Machine-learning estimates, not calculations

{"formula": "β-Ga2O3", "case": "H_i interstitial beside substitutional Se on the O sublattice", "xc": "estimated HSE06", "charge-conserving binding energy for Se_O(+4) + H_i(+1) → Se_O–H_i(+5) [eV]": -0.98}
{"formula": "monoclinic HfO2", "sg": "P21/c", "case": "nearest-neighbor pair of P replacing an O atom and substitutional Nb on the Hf sublattice", "xc": "ML-HSE06", "energy released by the reaction Nb_Hf(+1) + P_O(-1) → Nb_Hf–P_O(0) [eV]": 0.91}